Estimates for ideal, clean interfaces

| Compound | Method | Remark | Work of separation [J m⁻²] |
|---|---|---|---|
| L10 NbIr(110) deposited on cubic aluminum arsenide (110) | ML-estimated r2SCAN+rVV10 | this method failed a lab check: work of separation | 2.69 |
| hexagonal PtSn(10-10) deposited on cubic calcium(110) | ML-estimated r2SCAN+rVV10 | - | 2.81 |
| orthorhombic Pd3B(010) deposited on fcc silver(111) | ML-estimated r2SCAN+rVV10 | - | 2.38 |
| nickel monoaluminide (110) on strontium molybdate (112) | ML-estimated r2SCAN+rVV10 | this method failed a lab check: a work of adhesion's change between two substrates | 0.76 |
| vanadium(110) on Hf-terminated strontium hafnate (010) | ML-estimated r2SCAN+rVV10 | this method failed a lab check: a work of adhesion's change between two substrates | 2.02 |
| Pm-3n V3Si(100) on I4/mmm OsAl2(001) | ML-estimated r2SCAN+rVV10 | this method failed a lab check: work of separation | 3.87 |
| Im-3m Li(110) on Pm-3m Pd3Sn(111) | ML-estimated r2SCAN+rVV10 | - | 2.22 |
| I4/mmm Gd2BiO2(101) on P63/mmc Co(0001) | ML-estimated r2SCAN+rVV10 | - | 1.82 |
| cubic iridium(100) deposited on cubic aluminum arsenide (100) | ML-estimated r2SCAN+rVV10 | this method failed a lab check: work of separation | 3.76 |
| cubic aluminum phosphide (110) deposited on antifluorite magnesium silicide (110) | ML-estimated r2SCAN+rVV10 | - | 1.14 |
| hexagonal ZrNi3(10-10) deposited on orthorhombic magnesium germanium nitride (100) | ML-estimated r2SCAN+rVV10 | this method failed a lab check: work of separation | 2.98 |
| iron(110) on B-terminated vanadium diboride (0001) | ML-estimated r2SCAN+rVV10 | this method has passed no lab check, and failed one on pairs that react | 5.06 |
| P-421m AgYTe2(101) on Pnma ThS2(001) | ML-estimated r2SCAN+rVV10 | - | 1.12 |
| R-3m Pt2Te3(0001) on R-3m RbTmO2(0001) | ML-estimated r2SCAN+rVV10 | this method failed a lab check: work of separation | 0.29 |
| kagome CoSn(10-10) deposited on tetragonal Ba2ZnN2(001) | ML-estimated r2SCAN+rVV10 | this method failed a lab check: work of separation | 1.61 |
| cubic magnesium selenide (100) deposited on rhombohedral Ba2NF(10-14) | ML-estimated r2SCAN+rVV10 | - | 1.03 |
| P-3m1 Sm2O2Se(01-11) on C2/m As2Te3(001) | ML-estimated r2SCAN+rVV10 | - | 0.37 |
| oP10-CrB4(001) deposited on trigonal strontium metaantimonate (10-11) | ML-estimated r2SCAN+rVV10 | this method failed a lab check: work of separation | 2.16 |
| silver(111) on yttrium phosphate (100) | ML-estimated r2SCAN+rVV10 | this method failed a lab check: a work of adhesion's change between two substrates | 0.66 |
| tetragonal Ta2Ni(110) deposited on cubic cesium auride (110) | ML-estimated r2SCAN+rVV10 | this method failed a lab check: work of separation | 1.82 |
| fcc lead(100) deposited on scheelite calcium tungstate (001) | ML-estimated r2SCAN+rVV10 | this method failed a lab check: work of separation | 0.34 |
| Pnma P2O5(100) on F-43m AlSb(110) | ML-estimated r2SCAN+rVV10 | - | 0.25 |
| tetragonal copper zinc germanium selenide (001) deposited on tetragonal zinc gallium selenide (100) | ML-estimated r2SCAN+rVV10 | - | 0.32 |
| hexagonal titanium(0001) deposited on tetragonal magnesium fluoride (110) | ML-estimated r2SCAN+rVV10 | this method failed a lab check: work of separation | 1.1 |
| CsCl-type NdCd(110) deposited on A15 Nb3Au(100) | ML-estimated r2SCAN+rVV10 | - | 2.8 |
| Fm-3m TaN(100) on P63/mmc Ti3AlC2(0001) | ML-estimated r2SCAN+rVV10 | - | 3.99 |
| Pm-3m Ti3AlN(110) on Fm-3m Ac(110) | ML-estimated r2SCAN+rVV10 | - | 2.71 |
| tetragonal Hf2Ge(112) deposited on paraelectric barium aluminate (0001) | ML-estimated r2SCAN+rVV10 | this method failed a lab check: work of separation | 2.2 |
| fcc gold(111) deposited on post-perovskite CaPtO3(110) | ML-estimated r2SCAN+rVV10 | this method failed a lab check: work of separation | 1.73 |
| I41/amd YSi2(001) on Pm-3m ScPd3(100) | ML-estimated r2SCAN+rVV10 | - | 4.54 |
| bcc niobium(111) deposited on cubic aluminum arsenide (100) | ML-estimated r2SCAN+rVV10 | this method failed a lab check: work of separation | 3.33 |
| bcc lithium(100) deposited on tetragonal K2HgO2(001) | ML-estimated r2SCAN+rVV10 | this method failed a lab check: work of separation | 0.57 |